# Properties predicted by machine learning for possibly hypothetical materials (not simulated directly)

With ML-r2SCAN+rVV10, we obtain for the (01-12) surface of RbAl2AgO4 [R-3m] an ionisation energy of 3.9 eV.
With ML-DFT (r2SCAN), we obtain for trigonal SrSi4O9 (11-21) [P321] an ionisation energy of 7.0 eV.
Calculations on the (010) surface of ZnGa2GeN4 [Pmn21] with ML-r2SCAN+rVV10 yield an ionisation energy of 5.9 eV.
With ML-DFT (r2SCAN), we obtain for orthorhombic AlBi3O6 (010) [Cmc2_1] an ionisation energy of 6.0 eV.
Calculations on orthorhombic Sr2LaVO6 (130) [Cmc2_1] with ML-DFT (r2SCAN) yield an ionisation energy of 4.7 eV.
With ML-DFT (r2SCAN), we obtain for orthorhombic Ra2SiS4 (111) [Pnma] an ionisation energy of 4.6 eV.
With ML-DFT (r2SCAN), we obtain for tetragonal KEuCu2F8 (100) [I422] an ionisation energy of 7.5 eV.
With ML-r2SCAN+rVV10, we obtain for the (20-1) surface of Tl2BaO2F4 [C2/m] an ionisation energy of 7.1 eV.